Estimates, from a fitted model

For each compound: ML-estimated band gap [eV]; ML-estimated high-frequency dielectric constant; ML-estimated formation energy [eV/atom]
PbCl1.25Br0.75: 4.07 5.2 -1.16
RuSe1.8S0.2: 0.90 15 -0.57
LiYbMgMo4O15: 3.12 3.7 -2.44
Ge0.73Sn0.27S: 1.42 12 -0.41
LiBr0.91Cl0.09: 7.32 3.1 -1.84
Cu2Se4SnSr: 1.59 7.7 -0.82
Si0.99Ge0.01O2: 8.63 2.3 -3.14
Dy0.2Ca0.8B6: 0.84 8 -0.42
Cs2Zn5Sb4: 0.53 11 -0.33
Ba3V2(SO4)4: 2.58 3.0 -2.34
VZn2YO6: 2.94 4.0 -2.60
AsOF: 4.80 3.0 -1.73
ScInS3: 2.11 6.1 -1.45
HoNi0.92Bi0.04Sb0.96: 0.12 17 -0.97
Pb0.39Sn0.61Se: 0.20 28 -0.45
Ba3In2(AsO4)4: 3.55 3.2 -2.18
Al0.34In0.66As0.76Sb0.24 (F-43m): 0.89 11 -0.33
CdTaSe3: 0.64 11 -0.74
Na0.7K0.3LiS: 3.97 3.6 -1.41
Dy2Ti2S7: 0.79 11 -1.85
CsFeGe3Se8: 1.76 6.1 -0.55
PbBiSe2I (I4/mmm): 0.93 13 -0.43
Zn3P3ClO10: 6.07 2.7 -2.28
K2Hg3Si2S8: 2.87 5.0 -0.79